These calculated values have been blurred a little, so none is exact

At the approximate HSE06 level, S in place of one O atom paired with interstitial Cu in monoclinic HfO2 (remark: a level of S_O–Cu_i may be missing) shows a binding energy of the -1 complex of 0.87 eV.
At the approximate HSE06 level, oxygen at a nitrogen site paired with interstitial fluorine in alpha-GaN (remark: O_N–F_i(+2) can rearrange into a lower defect) shows a transition level above valence band (+2/0) of 0.45 eV.
At the approximate HSE06 level, Ge on Si's site next to Mg on Si's site in 4H-SiC shows a stabilization energy of the pair in Ge_Si(0) + Mg_Si(0) → Ge_Si–Mg_Si(0) of -0.21 eV.
According to approximate HSE06, a vacancy of Si next to interstitial F in diamond cubic Si in Fd-3m has a ε(+1/0) referenced to the valence band edge of 0.3 eV.
At the approximate HSE06 level, a nearest-neighbor pair of a V_Zr vacancy and a Hf atom occupying a Zr site in monoclinic ZrO2 in P21/c (remark: Hf_Zr–v_Zr can rearrange into a lower defect; v_Zr can rearrange into a lower defect) shows a binding energy of the -4 complex of 0.24 eV.
According to approximate HSE06, Ge replacing an Al atom beside C at an Al site in α-Al2O3 (remark: C_Al–Ge_Al(-4) can rearrange into a lower defect; C_Al–Ge_Al(-4) has rearranged away from the named sites; the host may rearrange around C_Al–Ge_Al(-4); C_Al–Ge_Al(-4) may not be converged; the host may rearrange around C_Al(-3)) has an energy gain upon C_Al(-3) + Ge_Al(-1) → C_Al–Ge_Al(-4) of 0.94 eV.
According to approximate HSE06, one In atom in place of a host Ga atom and the In-on-Ga substitution on neighbouring sites in β-Ga2O3 in C2/m has a binding energy (positive if they attract) (In_Ga(0) + In_Ga(0) → In_Ga–In_Ga(0)) of -0.17 eV.